Approximate values from a learned model for real and hypothetical materials (not first-principles results)

Calculations on K4LiMnH5O (R3m, #160) with ML-r2SCAN+U yield an estimated band gap E_g of 2.4 eV.